Values estimated by a neural network for known or invented materials

Calculations on TaV3Se8 (P-6m2) with ML-r²SCAN+rVV10 (remark: probably metallic, and in good metals electrons carry most of the heat) yield a minimum lattice thermal conductivity of 0.526 W/mK.
With ML-r²SCAN+rVV10, we obtain for Ce<sub>2</sub>Sb<sub>3</sub>Sc<sub>2</sub> (R3) (remark: probably metallic, and in good metals electrons carry most of the heat) a minimum lattice thermal conductivity of 0.529 W/mK.
Calculations on Sc<sub>3</sub>Te (P3m1) with ML-r2SCAN (remark: probably metallic, and in good metals electrons carry most of the heat) yield a minimum lattice thermal conductivity of 0.710 W/mK.
Calculations on NdMn2P2 (I4/mmm) with ML-r2SCAN (remark: probably metallic, and in good metals electrons carry most of the heat) yield a minimum lattice thermal conductivity of 0.84 W/mK.